Machine-learning estimates, not calculations

{"formula": "monoclinic HfO2", "case": "Nb on the Hf sublattice and Ta at a site normally held by Hf on neighbouring sites", "xc": "ML-HSE06", "remark": "shallow levels aren't counted", "thermodynamic charge transition level (+2/+1) from the valence band [eV]": 3.55}
{"formula": "3C-SiC", "sg": "F-43m", "case": "Cl_C-V_Si complex", "xc": "surrogate HSE06", "energy released by the reaction Cl_C(+1) + v_Si(-1) → Cl_C–v_Si(0) [eV]": 5.05}
{"formula": "α-Al2O3", "case": "Cd substituting for Al next to Ge in place of one Al atom", "xc": "estimated HSE06", "remark": "shallow levels aren't counted", "ε(+1/0) − E_V [eV]": 0.53}